Neural-network predictions for possibly hypothetical materials

| compound | space group | theory | E_ZPE [meV atom⁻¹] |
|---|---|---|---|
| hexagonal Y₃AlTiS₇ | P6₃, #173 | ML-r²SCAN | 41 |
| tetragonal AuZrPt₂Bi₂ | I-42d, #122 | ML-r²SCAN | 19 |
| monoclinic Ca₃NiS₄ | P2₁/m, #11 | ML-r2SCAN+U | 37 |
| LaIrP | P63/mmc | ML-r²SCAN | 28 |
| Pu3CSe4 | P4/mmm | ML-r2SCAN+rVV10 | 29 |
| Mg2SiN4 | P-4 | ML-r²SCAN | 96 |
| Ba4Cu3InS9 | Pm-3n | ML-r²SCAN | 29 |
| AlTe | R32 | ML-r2SCAN+rVV10 | 34 |
| monoclinic Sr₆YIr₂O₁₂ | C2/m, #12 | ML-r2SCAN+U | 52 |
| monoclinic Cu₂CaIn₂S₅ | Cm, #8 | ML-r²SCAN | 35 |
| tetragonal Yb₃MnCr₂O₉ | P4₁2₁2, #92 | ML-r2SCAN+U | 64 |
| triclinic MgAl₂Bi₃S₃Br₁₁ | P-1, #2 | ML-r2SCAN+rVV10 | 28 |
| monoclinic SbPF₆ | Pm, #6 | ML-r2SCAN+rVV10 | 55 |
| rhombohedral InSCl | R3m, #160 | ML-r2SCAN+rVV10 | 33 |
| hexagonal NaSrP | P-62m, #189 | ML-r2SCAN+rVV10 | 30 |
| trigonal La₅CdBi₅Au | P-3, #147 | ML-r2SCAN+rVV10 | 15 |
| monoclinic Zr₂BMn₃O₈ | C2, #5 | ML-r2SCAN+U | 71 |
| orthorhombic CrF₅ (chromium pentafluoride) | C222₁, #20 | ML-r2SCAN+U+rVV10 | 64 |
| monoclinic Dy₂PdGeO₆ | C2/c, #15 | ML-r²SCAN | 64 |
| Ba2OCl2 | Fddd | ML-r²SCAN | 28 |
| tetragonal ScZrSb | I4/mmm, #139 | ML-r2SCAN+rVV10 | 29 |
| tetragonal BaAgInF₆ | P4₂nm, #102 | ML-r²SCAN | 38 |
| orthorhombic Cd₂PdO₄ | Pbam, #55 | ML-r²SCAN | 60 |
| Mn3SeS2 | Immm | ML-r2SCAN+rVV10 | 30 |